{"compound": "amorphous antimony-tellurium-sulfur (37 at.% Sb, 9 at.% Te and 54 at.% S)", "method": "ML-r²SCAN+rVV10", "remark": "a learned potential made the glass", "density [g/cm³]": 4.27}
{"compound": "a-Si28.6Al6.3Zr4.3O31.6N29.2", "method": "ML-r²SCAN+rVV10", "remark": "a learned potential made the glass", "density [g/cm³]": 3.15}
{"compound": "amorphous Hf48Ta45Ba7 oxide", "method": "ML-r²SCAN+rVV10", "remark": "a learned potential made the glass", "density [g/cm³]": 8.36}
{"compound": "amorphous Ti59Si30Zr11 oxide", "method": "ML-r²SCAN+rVV10", "remark": "a learned potential made the glass", "density [g/cm³]": 3.49}